Properties predicted by machine learning for known or invented materials (not calculations):

* MoB/ZnO(000-1) stack: ML-r²SCAN with HSE06 band edges (remark: this method failed a lab check) hole barrier 2.52 eV